Estimated by a model fitted to DFT

rhombohedral perovskite LaAlO3, defect pair of substitutional Y on the Al site and substitutional Zr on the La site (Y_Al–Zr_La) by surrogate HSE06 (remark: shallow levels aren't counted) → charge-state transition level (0/-1) referenced to the VBM 5.32 eV
baddeleyite-type HfO2, defect pair of substitutional As on the Hf site and F in an interstitial position (As_Hf–F_i) by ML-estimated HSE06 (remark: shallow levels aren't counted) → charge-state transition level (-2/-4) referenced to the VBM 5.05 eV
ordered Hf0.5Zr0.5O2 [Pc], defect pair of substitutional Sr on the Hf site and F in an interstitial position (Sr_Hf–F_i), ordered alloy structure by estimated HSE06 (remark: shallow levels aren't counted) → charge-state transition level (+1/0) referenced to the VBM 0.63 eV
alpha-quartz SiO2 [P3221], K on Si's site next to Si on O's site by estimated HSE06 (remark: shallow levels aren't counted) → charge-state transition level (+1/-1) referenced to the VBM 3.66 eV
GaN, defect pair of substitutional As on the Ga site and Ni in an interstitial position (As_Ga–Ni_i) by surrogate HSE06 (remark: shallow levels aren't counted) → charge-state transition level (+3/+2) referenced to the VBM 0.56 eV
4H-SiC, defect pair of substitutional Cl on the C site and substitutional In on the C site (Cl_C–In_C) by surrogate HSE06 (remark: shallow levels aren't counted) → charge-state transition level (+2/+1) referenced to the VBM 2.19 eV
MgO, defect pair of substitutional Te on the O site and a Mg vacancy (Te_O–V_Mg) by surrogate HSE06 (remark: shallow levels aren't counted) → charge-state transition level (+2/0) referenced to the VBM 1.66 eV
m-ZrO2, defect pair of substitutional C on the Zr site and H in an interstitial position (C_Zr–H_i) by estimated HSE06 (remark: shallow levels aren't counted) → charge-state transition level (+2/+1) referenced to the VBM 0.49 eV
hexagonal BN, defect pair of substitutional La on the B site and substitutional Ni on the B site (La_B–Ni_B) by surrogate HSE06 (remark: shallow levels aren't counted) → charge-state transition level (-1/-2) referenced to the VBM 4.59 eV
cubic Sc2O3 [Ia-3], defect pair of substitutional C on the Sc site and substitutional Zr on the Sc site (C_Sc–Zr_Sc) by estimated HSE06 (remark: shallow levels aren't counted) → charge-state transition level (-3/-4) referenced to the VBM 5.13 eV
Si, defect pair of Cl in an interstitial position and Li in an interstitial position (Cl_i–Li_i) by estimated HSE06 (remark: shallow levels aren't counted) → charge-state transition level (+1/0) referenced to the VBM 0.82 eV
C [Fd-3m], defect pair of a substitutional Be impurity and vanadium in an interstitial position by ML-HSE06 (remark: shallow levels aren't counted) → charge-state transition level (+2/+1) referenced to the VBM 0.23 eV